# Values estimated by a neural network for materials that may not exist

[ML-r2SCAN+rVV10 with HSE06 band edges] Cu2CdGeTeS3 (Cm), Pm on Cd's site (remark: further charges may be stable; 4f levels left out): transition level above valence band (+1/0) = 1.19 eV
[ML-HSE06] AgInTeS (Cc), substitutional F on the Te site (remark: further charges may be stable): transition level above valence band (+1/0) = 1.13 eV
[ML-HSE06] SrSeN2 (R-3m), Sr interstitial (remark: further charges may be stable): transition level above valence band (+1/0) = 2.24 eV
[ML-r2SCAN+rVV10 with HSE06 band edges] BeCdSn2As4 (I-4), substitutional Mo on the As site (remark: further charges may be stable): transition level above valence band (+1/0) = 0.10 eV
[ML-HSE06] AsP3Se6 (P-1), substitutional S on the As site (remark: further charges may be stable): transition level above valence band (+1/0) = 0.80 eV
[ML-r2SCAN with HSE06 band edges] Ca6HfO8 (Fm-3m), substitutional C on the O site (remark: further charges may be stable): transition level above valence band (+1/0) = 2.71 eV
[ML-HSE06] Li14Ca2O9 (P-3), interstitial O (remark: further charges may be stable): transition level above valence band (+1/0) = 0.50 eV
[ML-HSE06] ordered Ba0.75Sr0.25O (Cmmm), substitutional Pt on the O site (remark: further charges may be stable): transition level above valence band (+1/0) = 1.71 eV